Predictions of a model fitted to DFT (not calculations):

Crystal	Space group	System	Theory	Remark	Result
AlLaO₃	Cmcm	Cl atom occupying an O lattice site, in the growth that favours it most	ML-r2SCAN with HSE06 band edges	further charges may be stable	formation energy (EF = Eg/2) 0.73 eV
GeS	Pnma	Br atom occupying a S lattice site, in the growth that favours it most	ML-r2SCAN+rVV10 with HSE06 band edges	further charges may be stable	formation energy (EF = Eg/2) 1.17 eV
ordered Ba₂.₅Sr₀.₅V₂Zn₂O₁₂	P1̄	vanadium on the Zn site, in the growth that favours it most	ML-r2SCAN with HSE06 band edges	further charges may be stable	formation energy (EF = Eg/2) 0.38 eV
VBa₂N₃	Cmce	La atom occupying a Ba lattice site, in the growth that favours it most	ML-r2SCAN with HSE06 band edges	further charges may be stable	formation energy (EF = Eg/2) -0.95 eV
Si₃N₄	P31c	C atom occupying a N lattice site, in the growth that favours it most	ML-r2SCAN with HSE06 band edges	further charges may be stable	formation energy (EF = Eg/2) 1.29 eV
ordered Ge₀.₂₅Si₀.₇₅	P4̄m2	H interstitial defect	an ML model of the study of a defect (r2SCAN, against HSE06's band edges)	further charges may be stable	defect formation energy at mid-gap under the most favorable growth conditions 2.12 eV
TiSr₂O₄	P2₁/c	O self-interstitial, in the growth that favours it most	ML-r2SCAN with HSE06 band edges	further charges may be stable	formation energy (EF = Eg/2) 1.08 eV
ordered Bi₃Ga₀.₈₇₅Al₀.₁₂₅O₆	Cm	Mg atom occupying a Ga lattice site, in the growth that favours it most	ML-r2SCAN with HSE06 band edges	further charges may be stable	formation energy (EF = Eg/2) 0.17 eV